Source of all values: a machine-learned model estimating the named method's output, not calculations or measurements. Some random noise has been added.

Within the estimated r2SCAN approximation, the energy of segregation (dopant at the optimal interface site minus dopant in the semiconductor) for one Bi atom in place of a host Si atom placed at the Ti3Pt5 (relaxed from COD 1522192)-on-Si(111) interface (remark: an idealized interface) takes the value -1.1 eV.
The value we adopt for the estimated r2SCAN+rVV10 relaxed work of separation of B-ended aluminium diboride-type HfB2(0001) coated with W(110), with B at a dose of 1.2e15 cm^-2 at the boundary (remark: this method has passed no lab check, and failed one on pairs that react) is 3.7 J/m2.
The estimated HSE06 number for the total cluster binding energy of a vacant site bordered by three Ga and one N in substitutional positions in germanium (remark: all defects neutral) is about 3.1 eV.
For reference, the estimated HSE06 defect-pair binding energy (all species neutral, positive for attraction) for the first-neighbour pair formed by one W atom in place of a host Si atom and a single Cu interstitial in SiGe, ordered as zinc blende (the real alloy is random) is 1.39 eV.
The estimated HSE06 functional places the association energy (energy released on pairing, with all species neutral) for Cl on the O sublattice paired with the Sc-on-Ge substitution at nearest-neighbour distance in rutile GeO2 at 3.5 eV.
For Pt(111)/andalusite-type Al2SiO5(001) with S at 4.9 atoms per nm² between film and substrate (remark: not checked against measurements), estimated r2SCAN gives the work of separation as about 0.3 J/m².
For the dopant segregation energy of substitutional P at the interface of Si(001) with an overlayer of Yb (remark: an idealized interface), estimated r2SCAN yields -1.5 eV.
Estimated r2SCAN puts the segregation energy (final minus initial energy as the dopant leaves the semiconductor interior for the best interface site) for a substitutional C atom at the interface of La on SiGe(110) (remark: an idealized interface) at about -1.3 eV.
The solute segregation energy (energy with the dopant at its preferred interface site less that with it in the semiconductor) that estimated r2SCAN assigns to Ti at an interstitial site where Pd2Ge meets Si(111) (remark: an idealized interface) is about -1.1 eV.
